Be2SeTe (space group No. 122) by ML-r2SCAN meta-GGA => electronic dielectric constant 6.36
RuGe (space group No. 198) by ML-HSE06, on the structure from r²SCAN => HSE06 electronic dielectric constant 24.0
Al2AuCuS4 (space group No. 164) by ML-r²SCAN and PBEsol => electronic dielectric constant 7.99
Al3MgBa3SiN7 (space group No. 15) by ML-r²SCAN and r²SCAN+rVV10 => electronic dielectric constant 5.20
Na4Zn4H18Ru3 (space group No. 167) by ML-HSE06 hybrid DFT => electronic dielectric constant 4.06
ScSbO4 (space group No. 109) by ML-r2SCAN meta-GGA => electronic dielectric constant 4.22
SbIF2 (space group No. 62) by ML-HSE06, on the structure from r²SCAN+D4 => HSE06 electronic dielectric constant 3.81
CaZn15S16 (space group P3m1) by ML-r2SCAN meta-GGA => clamped-ion permittivity ε_∞ computed with the r2SCAN functional 5.32
Y2ZnO4 (space group No. 227) by ML-HSE06 hybrid DFT => electronic dielectric constant 3.65
Cs3TaTe2S2 (space group Pnma) by ML-r2SCAN meta-GGA => electronic dielectric constant 3.81
Ga2In2Hf2I3Cl9 (space group No. 2) by ML-r²SCAN and r²SCAN+rVV10 => electronic dielectric constant 4.11
Ni2Se3O8 (space group No. 15) by ML-r²SCAN+U and HSE06 => electronic dielectric constant 3.59
GdSeI (space group No. 59) by ML-HSE06 hybrid DFT => electronic dielectric constant 4.80
FeS (space group No. 67) by ML-HSE06 hybrid DFT => electronic dielectric constant 7.99
MgNaSb (space group No. 129) by ML-HSE06 hybrid DFT => electronic dielectric constant 7.97
Mo2BeO4 (space group No. 62) by ML-PBEsol+U => electronic dielectric constant 5.73
HfCs2Se3 (space group No. 63) by ML-r2SCAN meta-GGA => clamped-ion permittivity ε_∞ computed with the r2SCAN functional 4.50
WK2O4 (space group No. 227) by ML-r2SCAN meta-GGA => electronic dielectric constant 2.59
MgC4SeFH7Cl (space group No. 12) by ML-HSE06 hybrid DFT => electronic dielectric constant 2.66
Cd3O(CrO4)2 (space group Cmcm) by ML-HSE06 hybrid DFT => electronic dielectric constant 3.53
AlNb7MgBa2O22 (space group No. 225) by ML-r2SCAN meta-GGA => clamped-ion permittivity ε_∞ computed with the r2SCAN functional 5.66
Bi2CaSe4 (space group No. 166) by ML-HSE06 hybrid DFT => electronic dielectric constant 10.1
Ca2B2O4(OH)4·6H2O (space group No. 2) by ML-r²SCAN and r²SCAN+rVV10 => electronic dielectric constant 2.40
Mo2CrRbO8 (space group No. 164) by ML-r²SCAN+U and HSE06 => electronic dielectric constant 3.17
Cu16PbMn7O24 (space group No. 47) by ML-HSE06, on the structure from r²SCAN+U => electronic dielectric constant 5.56
K3LaBi2O6 (space group P-3m1) by ML-r2SCAN meta-GGA => electronic dielectric constant 3.45
VCu2KS4 (space group No. 40) by ML-HSE06 hybrid DFT => electronic dielectric constant 5.08
ZrTa10InGa3N22 (space group C2/m) by ML-HSE06 hybrid DFT => electronic dielectric constant 8.7
SiSeO (space group Ima2) by ML-HSE06 hybrid DFT => electronic dielectric constant 3.36
Cs2Mo5O16 (space group Pc) by ML-r²SCAN+U and HSE06 => electronic dielectric constant 3.88
SnZnTeO6 (space group No. 149) by ML-r2SCAN meta-GGA => clamped-ion permittivity ε_∞ computed with the r2SCAN functional 4.02
NiRa2TeO6 (space group No. 87) by ML-r²SCAN+U and HSE06 => electronic dielectric constant 4.11